ML estimates for possibly hypothetical materials:

ML-DFT (r2SCAN) gives rhombohedral AgNi<sub>5</sub>Cu<sub>3</sub>AlSr in R3m, no. 160 an ε<sub>2</sub> at 3 eV excluding the intraband (Drude) term of 10.
ML-DFT (r2SCAN) gives tetragonal intermetallic TiCuIn<sub>2</sub> in P4/mmm, no. 123 an ε<sub>2</sub> at 3 eV excluding the intraband (Drude) term of 16.
ML-DFT (r2SCAN) predicts that cubic intermetallic CaLaBaAg in F-43m, no. 216 has an ε<sub>2</sub> at 3 eV excluding the intraband (Drude) term of 5.3.
ML-DFT (r2SCAN) predicts that orthorhombic intermetallic CaPdGa<sub>3</sub> in Cmcm, no. 63 has an ε<sub>2</sub> at 3 eV excluding the intraband (Drude) term of 12.
ML-r2SCAN+rVV10 gives trigonal palladium tin telluride Pd<sub>2</sub>SnTe<sub>3</sub> in P-3m1, no. 164 an ε<sub>2</sub> at 3 eV excluding the intraband (Drude) term of 9.
ML-DFT (r2SCAN) predicts that tetragonal lanthanum manganese copper silicide LaMnCuSi<sub>2</sub> in I-4m2, no. 119 has an ε<sub>2</sub> at 3 eV excluding the intraband (Drude) term of 14.
ML-r2SCAN+rVV10 predicts that Ba6Cd3As5 in Cc has an ε<sub>2</sub> at 3 eV excluding the intraband (Drude) term of 11.
ML-DFT (r2SCAN) gives Sc2IrGe3 in Cm an ε<sub>2</sub> at 3 eV excluding the intraband (Drude) term of 17.
ML-DFT (r2SCAN) gives tetragonal intermetallic TiPdIn<sub>2</sub> in P4/mmm, no. 123 an ε<sub>2</sub> at 3 eV excluding the intraband (Drude) term of 13.
ML-DFT (r2SCAN) predicts that monoclinic intermetallic Rh<sub>3</sub>Ir<sub>4</sub>Au<sub>2</sub> in C2/m, no. 12 has an ε<sub>2</sub> at 3 eV excluding the intraband (Drude) term of 15.
ML-DFT (r2SCAN) gives Pb3Ta2O7 in I4/mmm an ε<sub>2</sub> at 3 eV excluding the intraband (Drude) term of 1.3.
ML-r2SCAN+rVV10 predicts that tetragonal lanthanum lutetium indium oxide La<sub>2</sub>LuInO in P4/mmm, no. 123 has an ε<sub>2</sub> at 3 eV excluding the intraband (Drude) term of 8.
ML-DFT (r2SCAN) predicts that tetragonal intermetallic La<sub>2</sub>ScPd<sub>3</sub> in P4/mmm, no. 123 has an ε<sub>2</sub> at 3 eV excluding the intraband (Drude) term of 9.
ML-DFT (r2SCAN) gives hexagonal zirconium molybdenum phosphide ZrMoP in P-62m, no. 189 an ε<sub>2</sub> at 3 eV excluding the intraband (Drude) term of 23.
ML-DFT (r2SCAN) gives orthorhombic intermetallic AuPd<sub>3</sub>Ga<sub>2</sub> in Pmc2<sub>1</sub>, no. 26 an ε<sub>2</sub> at 3 eV excluding the intraband (Drude) term of 10.
ML-DFT (r2SCAN) predicts that rhombohedral hafnium tantalum molybdenum carbide Hf<sub>2</sub>TaMoC<sub>4</sub> in R-3m, no. 166 has an ε<sub>2</sub> at 3 eV excluding the intraband (Drude) term of 11.
ML-DFT (r2SCAN) gives Sc2InSn9 in P4/mmm an ε<sub>2</sub> at 3 eV excluding the intraband (Drude) term of 13.
ML-DFT (r2SCAN) predicts that hexagonal intermetallic YNi<sub>2</sub>Al<sub>9</sub> in P6/mmm, no. 191 has an ε<sub>2</sub> at 3 eV excluding the intraband (Drude) term of 19.
ML-DFT (r2SCAN) predicts that tetragonal yttrium gold gallium germanide Y<sub>2</sub>Au<sub>4</sub>GaGe<sub>3</sub> in P-42m, no. 111 has an ε<sub>2</sub> at 3 eV excluding the intraband (Drude) term of 14.
ML-DFT (r2SCAN) predicts that tetragonal lanthanum yttrium fluoride LaYF<sub>2</sub> in P4/mmm, no. 123 has an ε<sub>2</sub> at 3 eV excluding the intraband (Drude) term of 3.1.
ML-DFT (r2SCAN) gives CrCo2Ir in Cmcm an ε<sub>2</sub> at 3 eV excluding the intraband (Drude) term of 24.
ML-DFT (r2SCAN) gives Ca3MgPb in P21/m an ε<sub>2</sub> at 3 eV excluding the intraband (Drude) term of 7.3.
ML-DFT (r2SCAN) gives orthorhombic intermetallic BaMgPtRh<sub>2</sub> in Cmcm, no. 63 an ε<sub>2</sub> at 3 eV excluding the intraband (Drude) term of 12.
ML-DFT (r2SCAN) predicts that orthorhombic intermetallic Ca<sub>3</sub>Rh<sub>2</sub>Zn<sub>3</sub> in Cmcm, no. 63 has an ε<sub>2</sub> at 3 eV excluding the intraband (Drude) term of 8.